Estimated by a model fitted to DFT

1. B4 zinc oxide, potassium interstitial paired with lithium substituting for zinc (K_{i}–Li_{Zn}): surrogate hybrid DFT (HSE06) complex binding energy ((Li_{Zn}-K_{i}) (q = 0) formed from Li_{Zn} (q = -1) + K_{i} (q = +1), energy released on pairing) 0.85 eV
2. InGaZnO4 (P2/m), Ga on Zn's site next to Mg on Ga's site, an ordered alloy: ML-hybrid DFT (HSE06) complex binding energy (neutral defects, energy released on pairing) 3 eV
3. beta-Ga2O3 (C2/m), Fe on Ga's site next to interstitial Cu: ML-hybrid DFT (HSE06) complex binding energy (Fermi energy at mid-gap, energy released on pairing) 0.19 eV
4. α-SnO (P4/nmm), C on O's site next to Ti on Sn's site: ML-predicted hybrid DFT (HSE06) complex binding energy (neutral defects, energy released on pairing) 0.07 eV
5. 4H-silicon carbide (P63mc, No. 186), carbon vacancy paired with bismuth substituting for silicon (V_{C}–Bi_{Si}): ML-estimated hybrid DFT (HSE06) complex binding energy ((Bi_{Si}-V_{C}) (q = +2) formed from Bi_{Si} (q = +1) + V_{C} (q = +1), energy released on pairing) 1.61 eV
6. m-hafnium oxide, titanium substituting for hafnium paired with sodium substituting for hafnium (Ti_{Hf}–Na_{Hf}): surrogate hybrid DFT (HSE06) complex binding energy ((Na_{Hf}-Ti_{Hf}) (q = -1) formed from Na_{Hf} (q = -1) + Ti_{Hf} (q = 0), energy released on pairing) 0.54 eV
7. alpha-gallium nitride, nitrogen self-interstitial paired with the gallium self-interstitial (N_{i}–Ga_{i}): ML-predicted hybrid DFT (HSE06) complex binding energy ((Ga_{i}-N_{i}) (q = +2) formed from Ga_{i} (q = +2) + N_{i} (q = 0), energy released on pairing) 2.69 eV
8. hexagonal boron nitride, hydrogen interstitial paired with potassium substituting for boron (H_{i}–K_{B}): ML-estimated hybrid DFT (HSE06) complex binding energy (Fermi energy at the valence band edge, energy released on pairing) 0.94 eV
9. α-Al2O3 (R-3c), Be on Al's site next to interstitial Li: surrogate hybrid DFT (HSE06) complex binding energy (neutral defects, energy released on pairing) 7.91 eV
10. β-silicon nitride, gallium substituting for silicon paired with iron substituting for silicon (Ga_{Si}–Fe_{Si}): ML-estimated hybrid DFT (HSE06) complex binding energy (neutral defects, energy released on pairing) 0.57 eV
11. calcium fluoride (CaF2) (Fm-3m, No. 225), potassium interstitial paired with phosphorus substituting for fluorine (K_{i}–P_{F}): ML-hybrid DFT (HSE06) complex binding energy ((P_{F}-K_{i}) (q = +1) formed from P_{F} (q = 0) + K_{i} (q = +1), energy released on pairing) 0.52 eV
12. α-quartz silica (P3221, No. 154), oxygen self-interstitial paired with the nitrogen interstitial (O_{i}–N_{i}): surrogate hybrid DFT (HSE06) complex binding energy (Fermi energy at the conduction band edge, energy released on pairing) -1.15 eV
13. zinc-blende AlAs (F-43m), La on Al's site next to Ta on Al's site: ML-predicted hybrid DFT (HSE06) complex binding energy (Fermi energy at mid-gap, energy released on pairing) 0.13 eV
14. wurtzite beryllium oxide (P63mc, No. 186), tellurium substituting for oxygen paired with indium substituting for beryllium (Te_{O}–In_{Be}): ML-predicted hybrid DFT (HSE06) complex binding energy ((In_{Be}-Te_{O}) (q = -2) formed from In_{Be} (q = -1) + Te_{O} (q = -1), energy released on pairing) 1.53 eV
15. zinc-blende gallium arsenide, manganese interstitial paired with tin substituting for gallium (Mn_{i}–Sn_{Ga}): ML-predicted hybrid DFT (HSE06) complex binding energy ((Sn_{Ga}-Mn_{i}) (q = +1) formed from Sn_{Ga} (q = +1) + Mn_{i} (q = 0), energy released on pairing) 0.03 eV
16. molybdenite (molybdenum disulfide) (P63/mmc, No. 194), zinc substituting for molybdenum paired with rhenium substituting for molybdenum (Zn_{Mo}–Re_{Mo}): surrogate hybrid DFT (HSE06) complex binding energy ((Re_{Mo}-Zn_{Mo}) (q = -1) formed from Re_{Mo} (q = +1) + Zn_{Mo} (q = -2), energy released on pairing) 0.94 eV